Predictions of a model fitted to DFT for possibly hypothetical materials (not simulated directly).

compound, symmetry, case, theory, remark, result
Ta24MnGe15, Imm2, -, ML-r²SCAN, -, energy of formation -0.40 eV/atom
Tl2CdPbTe4, I-42m, -, "ML-HSE06 with spin-orbit coupling where it matters, averaged at 300 K, over all directions", -, mean hole mass in HSE06 0.38 mₑ
"In0.9375Ga0.0625As/Al0.9375Ga0.0625As0.25Sb0.75 heterojunction, coherently strained to (001)-oriented GaSb", -, -, ML-HSE06 + SOC, this method failed a lab check, hole barrier from the first layer into the second -0.11 eV
"SrSnO3/AgTa0.25Nb0.75O3 heterojunction, coherently strained to (001)-oriented CaZrO3", -, -, an ML model of a dielectric-dependent hybrid + SOC, this method failed a lab check, electron barrier from the first layer into the second -0.67 eV
barium titanium oxide, R3m, C_i, "an ML model of the study of a defect (r2SCAN, against HSE06's band edges)", further charges may be stable, "defect's formation energy in mid-gap, under the growth that favours it 3.20 eV"
KCaZnAlS4, Pc, -, ML-r²SCAN, -, estimated band gap 3.61 eV
CoRu3Ga4, P4/mmm, -, ML-r²SCAN, -, plasma frequency 5.15 eV
zinc diphosphide, P2_1/c, -, ML-HSE, -, estimated band gap 1.39 eV
Be7B2C3, P63mc, -, ML-HSE, -, estimated band gap 0.53 eV
Sr5CaRu3H18, P3m1, -, ML-r²SCAN, -, shear modulus 33.8 GPa
rubidium bromide, Fm-3m, -, ML-r2SCAN+rVV10, -, hole mass 2.92 m_e
UNi3IrPd4Ru(311), F-43m, -, ML-r²SCAN, -, surface energy 1.91 J/m2